Machine-learning estimates, not calculations

Calculations on tetragonal GeO2(100)/AgInSe2(110) with estimated r²SCAN+rVV10 yield a work of separation of 0.5 J/m².

Calculations on Ni3Ge(111)/CrB(010) with estimated r²SCAN+rVV10 yield a work of separation of 4.4 J/m².

Calculations on VTc(111)/Bi2O2Se(103) with estimated r²SCAN+rVV10 (remark: this method failed a lab check: work of separation) yield a work of separation of 2.6 J/m².

Calculations on Pt(111) bonded to ZnF2(100) (rutile structure) with estimated r²SCAN+rVV10 (remark: this method has passed no lab check, and failed one on pairs that react) yield a work of separation of 0.5 J/m².

Calculations on Fm-3m YB12(111) on I41/amd TaBO4(110) with estimated r²SCAN+rVV10 (remark: this method failed a lab check: work of separation) yield a work of separation of 2.2 J/m².

With estimated r²SCAN+rVV10, we obtain for Fm-3m Pd(110) on R-3 BiI3(01-12) (remark: this method failed a lab check: work of separation) a work of separation of 1.9 J/m².

With estimated r²SCAN+rVV10, we obtain for FeCo(110)/Fe3O4(110) a work of separation of 2.9 J/m².

Calculations on LaBi(100)/Co2MnSi(111) with estimated r²SCAN+rVV10 yield a work of separation of 2.3 J/m².

Calculations on Pm-3n Nb3Te(111) on Fm-3m BaF2(111) with estimated r²SCAN+rVV10 (remark: this method failed a lab check: work of separation) yield a work of separation of 1.4 J/m².

With estimated r²SCAN+rVV10, we obtain for PrMg(110)/Cr5B3(001) a work of separation of 3.3 J/m².

With estimated r²SCAN+rVV10, we obtain for Y3Ge5(001)/ScAl3(100) a work of separation of 2.6 J/m².

Calculations on Ta2C(0001)/ScPd3(111) with estimated r²SCAN+rVV10 yield a work of separation of 4.4 J/m².

With estimated r²SCAN+rVV10, we obtain for La(001) bonded to Mo5Si3(101) (W5Si3 structure) (remark: this method has passed no lab check, and failed one on pairs that react) a work of separation of 3.3 J/m².

With estimated r²SCAN+rVV10, we obtain for PtSi(011)/Al(110) a work of separation of 2.1 J/m².

Calculations on I4/m Zr5Te4(100) on I4/mmm MoSi2(110) with estimated r²SCAN+rVV10 yield a work of separation of 1.1 J/m².

With estimated r²SCAN+rVV10, we obtain for FeSe2(010)/LaYO3(001) a work of separation of 0.9 J/m².

With estimated r²SCAN+rVV10, we obtain for Cr5B3(101)/Au(110) a work of separation of 3.3 J/m².

With estimated r²SCAN+rVV10, we obtain for Pb(001) bonded to SiO2(001) (α-cristobalite structure) (remark: this method failed a lab check: a work of adhesion's change between two substrates) a work of separation of 0.8 J/m².

With estimated r²SCAN+rVV10, we obtain for Bi2O2Se(103)/LaScO3(001) a work of separation of 1.1 J/m².

With estimated r²SCAN+rVV10, we obtain for P6/mmm MgB2(10-10) on C2/m Ga2O3(100) (remark: this method failed a lab check: work of separation) a work of separation of 1.8 J/m².

Calculations on Cmcm YSi(010) on P6/mmm BaAg5(0001) with estimated r²SCAN+rVV10 yield a work of separation of 1.7 J/m².

With estimated r²SCAN+rVV10, we obtain for I4/mmm In(110) on Pm-3m FeNi3(110) a work of separation of 2.7 J/m².

With estimated r²SCAN+rVV10, we obtain for Sn(110)/MgPd(100) a work of separation of 2.6 J/m².

Calculations on CuZn(110) on Mo2N(101) (anti-anatase structure) with estimated r²SCAN+rVV10 (remark: this method has passed no lab check, and failed one on pairs that react) yield a work of separation of 2.7 J/m².

With estimated r²SCAN+rVV10, we obtain for FeNi(001)/NdGa2(0001) a work of separation of 3.1 J/m².

Calculations on Pnnm CrB4(001) on Pm-3m HfIr3(111) with estimated r²SCAN+rVV10 yield a work of separation of 5.2 J/m².

Calculations on LaCd(111)/MgAg(111) with estimated r²SCAN+rVV10 yield a work of separation of 2.1 J/m².

With estimated r²SCAN+rVV10, we obtain for Tl(10-10)/LaRh(010) a work of separation of 1.4 J/m².

With estimated r²SCAN+rVV10, we obtain for CuAl(001)/InN(10-10) (remark: this method failed a lab check: work of separation) a work of separation of 2.3 J/m².

Calculations on Fd-3m LaMg2(100) on I-42m Cu2CdSiTe4(001) with estimated r²SCAN+rVV10 (remark: this method failed a lab check: work of separation) yield a work of separation of 2.1 J/m².

Calculations on Ir3Si(101)/W5Si3(101) with estimated r²SCAN+rVV10 yield a work of separation of 4.9 J/m².

Calculations on CuPd(110) bonded to N-terminated TaN(10−12) (tungsten carbide structure) with estimated r²SCAN+rVV10 (remark: this method has passed no lab check, and failed one on pairs that react) yield a work of separation of 2.1 J/m².